Learned estimates of DFT results for known or invented materials (not simulated directly).

We ran ML-r²SCAN on B₁₉GaNi₁₂Si₇Ti₁₄ [Pm, #6] and found that its formation energy is -0.77 eV per atom.
We ran ML-r2SCAN+rVV10 on CaGaAlS4 [I-4] and found that its mean lattice thermal conductivity with one isotope of each element at 300 K by the Boltzmann equation in r2SCAN is 1.49 W/(m K).
We ran ML-r2SCAN+rVV10 on cubic Pd (111) on cubic TiW (100) [bcc (100)] (remark: this method failed a lab check) and found that its work of separation is 5.11 J/m².
We ran ML-HSE06 on Al on Mg's site in MgCO3 [R-3c] (remark: further charges may be stable) and found that its transition level above valence band (+1/0) is 6.21 eV.
When silicon diffusing interstitially in LiS₇SiY₃ [P6₃, #173] (ion charge: 2, path: the easiest) is calculated with ML-r2SCAN+rVV10 on a learned potential's paths, the migration barrier is 0.77 eV.
When Ba₂Se₃SiTe [P2₁/m, #11] is calculated with ML-HSE06, the electronic permittivity is 5.40.
When Cr₂O₈RbY(101) [P3̄m1, #164] (from the bulk band edges) is calculated with ML-HSE06, the ionization potential is 8.10 eV.
When a neutral carbon vacancy (V_C) in C₄Ti₃Zr [Pm3̄m, #221] (C-rich) is calculated with ML-PBEsol, the formation energy is 0.64 eV.
When C₂DyPt₂(101) [P4/mbm, #127] is calculated with ML-r²SCAN, the surface energy is 1.17 J/m².
When B₁₂Ti [Fm3̄m, #225] is calculated with ML-r²SCAN, the shear modulus is 202 GPa.
We ran ML-r2SCAN+rVV10 on monolayer GaS on Ta(111) and found that its unrelaxed work of separation is 5.84 J/m².
When Fm-3m NiSi2(111) on P-3m1 Ba5Nb4O15(0001) is calculated with ML-r2SCAN+rVV10 with HSE06 band edges (remark: this method failed a lab check), the electron barrier is 0.50 eV.
We ran ML-r2SCAN+rVV10 with HSE06 band edges on an orthorhombic PtF₄ (100)/cubic Si (110) junction and found that its valence offset (film less substrate) is -1.55 eV.
We ran ML-r2SCAN+rVV10 on Cd2BiTe [I4/mcm] and found that its shear modulus is 12.1 GPa.
When BrF₅Sc₂ [P4/mmm, #123] is calculated with ML-r²SCAN, the mean electron effective mass is 1.64 electron masses.
We ran ML-r²SCAN on Al₅Co₂Ge₂S₃Sc₅ [P1, #1] and found that its formation energy is -1.03 eV per atom.